MnGaNbO₆ [P4₂nm], temp. 300 K by ML-r²SCAN+U → lattice thermal conductivity κL 9 W/(m K)
KAlGeO₄ [P6₃], temp. 300 K by ML-r²SCAN → lattice thermal conductivity κL 1.5 W/(m K)
Ca₅SnSe₆ [C2/m], temp. 300 K by ML-r²SCAN+rVV10 → lattice thermal conductivity κL 5 W/(m K)
Cd₄Ga₆O₁₂Se [I4̄3m], temp. 300 K by ML-r²SCAN → lattice thermal conductivity κL 5 W/(m K)
GdNbO4 [P2/c], at 300 K by ML-r²SCAN → lattice thermal conductivity κL 7 W/(m K)
MgPd(PO₄)₂ [C2/m], temp. 300 K by ML-r²SCAN → lattice thermal conductivity κL 11 W/(m K)
B₂SeS₂ [I4₁md], temp. 300 K by ML-r²SCAN → lattice thermal conductivity κL 18 W/(m K)
BaNaMg₂SbO₆ [C222₁], temp. 300 K by ML-r²SCAN → lattice thermal conductivity κL 2.6 W/(m K)
Y₃(SO₆)(BO₃) [P6₃], temp. 300 K by ML-r²SCAN → lattice thermal conductivity κL 3.1 W/(m K)
Bi₂ZnO₄ [P4/ncc], temp. 300 K by ML-r²SCAN → lattice thermal conductivity κL 2.4 W/(m K)
Co2TeO3 [P21/c], at 300 K by ML-r²SCAN+U → lattice thermal conductivity κL 4 W/(m K)
K2Ge6O13 [C2/m], at 300 K by ML-r²SCAN → lattice thermal conductivity κL 2.5 W/(m K)